Estimates, from a fitted model

Columns: ML-estimated Debye temperature [K]; ML-estimated T_m [K]; ML-estimated bulk modulus [GPa]; ML-estimated hardness [GPa]; ML-estimated enthalpy of formation ΔH_f [eV/atom]
MnFeSb₃ is 249 1000 58 3.06 -0.15
SiAlPt₂ is 303 1500 198 7.2 -0.82
NdSb0.54Te1.46 is 216 1700 60 1.87 -1.38
Mg₃Pr₂Al₁₈ is 415 1200 72 3.61 -0.21
NiBiSeO is 208 1100 81 2.30 -0.72
Sr2Ba3As2O2 is 220 1700 47.2 3.11 -1.99
Cs₅Au₃O₂ is 107 830 18.5 1.04 -0.84
ZnVMgP₂O₉ is 491 1400 86 7.1 -2.56
InCu₂Bi₂Se₂O₄ (I4/mmm) is 224 1200 64 2.48 -1.02
Fe₂.₆₄Ge₀.₉₅Si₀.₀₅Te₂ is 220 1100 44.1 3.24 -0.16
Si₀.₆Fe₀.₄ is 704 1500 177 11.8 -0.34
W₅PB₂ is 405 2600 333 19.1 -0.27
Ti₃In₀.₅₂Ga₀.₄₈ is 393 1700 110 6.2 -0.26
Dy2Ni7B3 (P6/mmm) is 430 1600 170 8.7 -0.52
PrGe₃Ir is 292 1600 113 3.55 -0.73
Ti₃As (Pm3̄n) is 326 1900 128 9.2 -0.70
CeV₂Zn₄O₁₁ is 399 1400 107 6.0 -2.38
Na₀.₈K₀.₂ (Im3̄m) is 137 370 5.6 0.118 0.02
Mn(GeTe₂)₂ is 176 810 33.3 1.47 -0.26
Ni₂TaGe is 231 1600 197 4.83 -0.40
SrPd₂Co₉ is 350 1500 133 4.64 -0.06
Hf₀.₆₆Zr₀.₃₄B₂ is 761 3600 247 19.9 -1.10
AlGeSe₃ is 218 1000 40.8 2.51 -0.69
Gd₀.₉₉Er₀.₀₁VO₄ is 399 2000 125 6.2 -3.16